Machine-learning estimates, not calculations

At the estimated r²SCAN+rVV10 level, a film of YSi2(001) [I41/amd] on Ga2Se3(010) [Cc] (remark: this method failed a lab check: work of separation) shows a W_sep of 0.65 J/m^2.

At the estimated r²SCAN+rVV10 level, Pd(111) on YF3(001) (β-YF3 structure) (remark: this method failed a lab check: a work of adhesion's change between two substrates) shows a W_sep of 0.72 J/m^2.

According to estimated r²SCAN+rVV10, a film of Ni2Si(101) [Pnma] on SrZn2P2(0001) [P-3m1] (remark: this method failed a lab check: work of separation) has a W_sep of 1.77 J/m^2.

According to estimated r²SCAN+rVV10, a film of B13C2(0001) [R-3m] on Er2O2Se(0001) [P-3m1] (remark: this method failed a lab check: work of separation) has a W_sep of 2.21 J/m^2.

According to estimated r²SCAN+rVV10, a film of MgTe2(100) [Pa-3] on BaBr2(100) [Pnma] has a W_sep of 0.53 J/m^2.

At the estimated r²SCAN+rVV10 level, P-3m1 PtSe2(0001) on I4/mmm In(110) shows a W_sep of 0.55 J/m^2.

At the estimated r²SCAN+rVV10 level, a film of SrCN2(01-12) [R-3m] on InOF(100) [Fddd] shows a W_sep of 1.45 J/m^2.

According to estimated r²SCAN+rVV10, a film of Ni3S2(10-11) [R32] on HfN(100) [Fm-3m] has a W_sep of 2.15 J/m^2.

At the estimated r²SCAN+rVV10 level, a film of MnPd(001) [P4/mmm] on CdBr2(0001) [P63mc] [4H polytype] (remark: this method failed a lab check: work of separation) shows a W_sep of 0.71 J/m^2.

At the estimated r²SCAN+rVV10 level, a Be(0001)/NbB(111) stack (remark: this method has passed no lab check, and failed one on pairs that react) shows a W_sep of 3.67 J/m^2.

According to estimated r²SCAN+rVV10, a film of LiPb(10-11) [R-3m] on LaMg3(100) [Fm-3m] has a W_sep of 1.6 J/m^2.

According to estimated r²SCAN+rVV10, a film of TaSb2(20-1) [C2/m] on TaN(10-11) [P-6m2] has a W_sep of 2.8 J/m^2.

At the estimated r²SCAN+rVV10 level, a film of Co2MnAl(100) [Fm-3m] on HoMg(100) [Pm-3m] shows a W_sep of 3.34 J/m^2.

According to estimated r²SCAN+rVV10, a film of Nb3B4(001) [Immm] on Co2MnSi(111) [Fm-3m] has a W_sep of 4.89 J/m^2.

At the estimated r²SCAN+rVV10 level, a film of ThRh3(111) [Pm-3m] on TaNi3(001) [Pmmn] shows a W_sep of 4.12 J/m^2.

At the estimated r²SCAN+rVV10 level, a film of LaCd(100) [Pm-3m] on TaNi2(112) [I4/mmm] shows a W_sep of 3.37 J/m^2.